# Properties predicted by machine learning for known or invented materials (not calculations)

1L-TiS3/Bi(01-12) interface by ML-r2SCAN+rVV10 -> ideal work of separation (unrelaxed) 0.4 J/m^2